Cs3Er2I21Ti3 (C2/m) by ML-r2SCAN+rVV10 → mean lattice thermal conductivity with one isotope of each element at 300 K by the Boltzmann equation in r2SCAN 0.247 W/(m K)
Tc3Mn–a-ZrO2 interface by ML-r2SCAN (remark: a learned potential made the glass) → unrelaxed work of separation 2.78 J/m²
BeCdSe2 (Pna21), aluminum on the beryllium site, growth conditions giving the lowest defect formation energy by ML-r2SCAN with HSE06 band edges (remark: further charges may be stable) → formation energy with Fermi level in mid gap -0.17 eV
Ag3AsSe4(110) surface (P-43m) by ML-BEEF-vdW, on RPBE's structures → adsorption energy of CO by BEEF-vdW -0.25 eV